Predictions of a model fitted to DFT (not first-principles results)

ML-r2SCAN+U gives Gd3GaTi2O10 (P21) a ΔE_f of -3.45 eV per atom.
ML-r2SCAN+rVV10 with HSE06 band edges predicts that ZrPtGe(001) deposited on ZnSiN2(010) (remark: this method failed a lab check) has a Schottky barrier Φ_n of 2.33 eV.